{"compound": "a-GeSbSeS (atomic ratio Ge:Sb:Se:S = 18:33:46:3)", "method": "ML-r²SCAN+rVV10", "remark": "a learned potential made the glass", "per-atom formation energy [eV per atom]": -0.1}